Machine-learning estimates, not calculations

ML-estimated HSE06 gives an O_N substitution next to a C interstitial in wurtzite GaN (remark: shallow levels aren't counted) a CBM-referenced depth of ε(+3/+2) of 2.84 eV.
surrogate HSE06 predicts that the Cr interstitial paired with Hf on the Al sublattice at nearest-neighbour distance in theta-Al2O3 (C2/m) (remark: shallow levels aren't counted) has a ε(+1/0) measured down from the conduction band edge of 1.36 eV.